Surrogate-model predictions

Task: estimate the ML-HSE06 result for the C_Ga-Li_Ga complex in β-Ga2O3.
Answer: binding energy (positive if they attract) (C_Ga(+1) + Li_Ga(0) → C_Ga–Li_Ga(+1)) 1.24 eV

Q: What does ML-HSE06 give for Se on N's site next to interstitial Be in wurtzite AlN [P63mc] (remark: shallow levels aren't counted)?
A: The +3/+1 level below the conduction band minimum is 2.5 eV.

Task: estimate the ML-estimated HSE06 result for the Ca_Hf-Ga_Hf pair in HfZrO4 [Pc] (an ordered alloy) (remark: shallow levels aren't counted).
Answer: transition level for +1/0 relative to the VBM 0.72 eV

Q: What does ML-predicted HSE06 give for a nearest-neighbor pair of a H interstitial and Te in place of one O atom in tetragonal SrTiO3?
A: The neutral complex dissociation energy is 0.07 eV.